compound, method, remark, ideal work of separation (W_sep) [J/m²]
Be(0001) on TiSi(210) (FeB structure), ML-r2SCAN+rVV10, this method failed a lab check, 2.6